ML estimates

| Crystal | Space group | Method | Electron effective mass [electron masses] |
|---|---|---|---|
| Ba3LaTe3As2P3 | P213 | ML-DFT (r2SCAN) | 3.4 |